Estimated by a model fitted to DFT

rhombohedral Y2C(0001) deposited on tetragonal CoSn2(101) / ML-predicted r²SCAN+rVV10 / ideal work of separation 2.5 J m-2
CsCl-type TiRe(110) deposited on cubic Laves phase NdMg2(111) / ML-predicted r²SCAN+rVV10 / ideal work of separation 3 J m-2
cubic TiN(100) deposited on tetragonal ZnF2(100) / ML-predicted r²SCAN+rVV10 (remark: this method failed a lab check: work of separation) / ideal work of separation 1.6 J m-2
Fm-3m Rh(111) on Fm-3m Co2FeAl(110) / ML-predicted r²SCAN+rVV10 / ideal work of separation 4.8 J m-2
hexagonal Cr2AlC(10-10) deposited on tetragonal CuGaSe2(101) / ML-predicted r²SCAN+rVV10 (remark: this method failed a lab check: work of separation) / ideal work of separation 1.3 J m-2
1T-PtTe2(0001) deposited on hexagonal PbI2(0001) / ML-predicted r²SCAN+rVV10 (remark: this method failed a lab check: work of separation) / ideal work of separation 0.2 J m-2
orthorhombic OsP2(010) deposited on hexagonal SrAs(10-10) / ML-predicted r²SCAN+rVV10 / ideal work of separation 1.5 J m-2
hexagonal Tm(0001) deposited on rhombohedral La4Ti3O12(01-12) / ML-predicted r²SCAN+rVV10 (remark: this method failed a lab check: work of separation) / ideal work of separation 2.2 J m-2
cubic GaSb(110) deposited on rhombohedral RbTmO2(10-14) / ML-predicted r²SCAN+rVV10 / ideal work of separation 0.5 J m-2
cubic Laves phase NdMg2(100) deposited on body-centered cubic Nb(110) / ML-predicted r²SCAN+rVV10 / ideal work of separation 2.6 J m-2
α-Ti3SiC2(0001) deposited on body-centered cubic K(100) / ML-predicted r²SCAN+rVV10 / ideal work of separation 1.4 J m-2
face-centered cubic Au(110) deposited on orthorhombic SrBi2Ta2O9(100) / ML-predicted r²SCAN+rVV10 (remark: this method failed a lab check: work of separation) / ideal work of separation 1 J m-2
cubic CoGa(110) deposited on monoclinic TaSe3(001) / ML-predicted r²SCAN+rVV10 / ideal work of separation 1.1 J m-2
hexagonal Ru(0001) deposited on rhombohedral ZnPdF6(0001) / ML-predicted r²SCAN+rVV10 (remark: this method failed a lab check: work of separation) / ideal work of separation 3 J m-2
fcc Cu(111) deposited on cubic ZnTe(110) / ML-predicted r²SCAN+rVV10 (remark: this method failed a lab check: work of separation) / ideal work of separation 1.2 J m-2
hexagonal Mn5Ge3(10-10) deposited on Cu3Au-type HfIr3(111) / ML-predicted r²SCAN+rVV10 / ideal work of separation 3.7 J m-2